Rough figures, taken from calculations and perturbed at random.

Approximate r²SCAN work of adhesion Wad for rigid separation for crystalline Ta/amorphous Al2O3, with 2 interfacial O atoms per nm² (remark: a learned potential made the glass): 2.74 J m⁻².
With the approximate r²SCAN functional, the work of adhesion Wad for rigid separation for ReY/amorphous ZrO2 (remark: a learned potential made the glass) works out to about 3.69 J m⁻².
Approximate r2SCAN+rVV10 predicts the work of adhesion W_adh for rigid separation for monolayer GaSe on Sn(101) to be 0.52 J m⁻².
The approximate r²SCAN number for the work of adhesion Wad for rigid separation of largely disordered Lu/amorphous HfO2, with 4.5 interfacial O atoms per nm² (remark: a learned potential made the glass) is about 4.9 J m⁻².
Here the work of adhesion W_adh for rigid separation for single-layer SnS supported on Ru(10-11) (remark: the sheet didn't stay whole) is given by approximate r2SCAN+rVV10 as 2.75 J m⁻².
Our approximate r²SCAN estimate of the work of adhesion Wad for rigid separation for crystalline MoZrN2/amorphous HfSiO4, with 2 interfacial O atoms per nm² (remark: a learned potential made the glass) is about 2.50 J m⁻².
Turning to CrSi3/amorphous ZrO2 (remark: a learned potential made the glass), the approximate r²SCAN work of adhesion Wad for rigid separation amounts to 2.21 J m⁻².
Approximate r2SCAN+rVV10 work of adhesion W_adh for rigid separation for monolayer PtTe2 on Al(110): about 1.26 J m⁻².
For the work of adhesion W_adh for rigid separation for single-layer PtS2 supported on Td-MoTe2, the approximate r2SCAN+rVV10 value is about 0.63 J m⁻².
For reference, the approximate r2SCAN+rVV10 work of adhesion W_adh for rigid separation for monolayer SnSe2 on Au(110) is about 1.84 J m⁻².
For single-layer SnO supported on Td-MoTe2, the work of adhesion W_adh for rigid separation expected from approximate r2SCAN+rVV10 is 0.45 J m⁻².
In approximate r2SCAN+rVV10, the work of adhesion W_adh for rigid separation associated with monolayer PbI2 on Al(110) is about 0.61 J m⁻².
The approximate r²SCAN work of adhesion Wad for rigid separation for crystalline Sc3Hf/amorphous HfO2, with 2 interfacial O atoms per nm² (remark: a learned potential made the glass) is 3.6 J m⁻².
Estimated work of adhesion Wad for rigid separation for largely disordered Al3Pt/amorphous ZrO2, with 7 interfacial O atoms per nm² (remark: a learned potential made the glass) (approximate r²SCAN): 3.5 J m⁻².
If approximate r²SCAN is used for crystalline Hf/amorphous HfSiO4 (remark: a learned potential made the glass), the resulting work of adhesion Wad for rigid separation is about 2.86 J m⁻².
The approximate r²SCAN work of adhesion Wad for rigid separation for largely disordered AgZr/amorphous ZrO2, with 4.5 interfacial O atoms per nm² (remark: a learned potential made the glass) is about 4.1 J m⁻².
We report the approximate r²SCAN work of adhesion Wad for rigid separation for crystalline Ca/amorphous HfO2 (remark: a learned potential made the glass) as about 3.49 J m⁻².
